Estimated by a model fitted to DFT

{"compound": "zinc-blende ZnS", "system": "Al substituting for Zn adjacent to substitutional C on the S site", "method": "ML-predicted HSE06", "binding energy of the -1 complex [eV]": 1.51}
{"compound": "monoclinic HfO2", "space_group": "P21/c", "system": "W on Hf's site next to interstitial Li", "method": "surrogate HSE06", "neutral-state association energy [eV]": 1.06}
{"compound": "ZB GaAs", "system": "one C atom in place of a host As atom paired with substitutional Sc on the Ga site at nearest-neighbour distance", "method": "surrogate HSE06", "binding energy for C_As(-1) + Sc_Ga(0) → C_As–Sc_Ga(-1) [eV]": 0.19}
{"compound": "Si2N2O", "space_group": "Cmc21", "system": "interstitial Ru diffusion, orthorhombic, charge 0", "method": "ML-estimated HSE06", "migration enthalpy [eV]": 0.83}
{"compound": "α-Al2O3", "system": "phosphorus at an oxygen site next to a Si_Al substitution", "method": "estimated HSE06", "binding energy (positive if they attract) (Fermi level at the conduction band's bottom) [eV]": 0.51}
{"compound": "ZrSiO4", "space_group": "I41/amd", "system": "Bi migration by the interstitial mechanism, zircon-type, charge +5", "method": "surrogate r2SCAN", "migration barrier [eV]": 1.61}
{"compound": "crystalline InGaZnO4, with Ga and Zn ordered in rows", "system": "one Hf atom in place of a host In atom as a nearest neighbour of Nb occupying one Ga site", "method": "surrogate HSE06", "energy lowering upon pairing, Hf_In(+1) + Nb_Ga(+2) → Hf_In–Nb_Ga(+3) [eV]": -0.32}
{"compound": "4H-SiC", "system": "V_Si defect adjacent to P occupying one Si site", "method": "ML-HSE06", "binding energy in the neutral charge state [eV]": 2.51}